Learned estimates of DFT results for possibly hypothetical materials (not simulated directly)

non-crystalline Ga45Sb8S47 by an ML model of a learned potential → specific mass 3.86 g/cm3
CaY2SeS3 (Pm) by ML-r²SCAN and r²SCAN+rVV10 → ε_s 13.9
RaSO3 (P21/m) by ML-r²SCAN → electron effective mass 1.48 m₀
Li(110) on SiO2(101) (α-cristobalite structure) by ML-r²SCAN+rVV10 (remark: this method failed a lab check) → work of separation W_sep 0.32 J/m2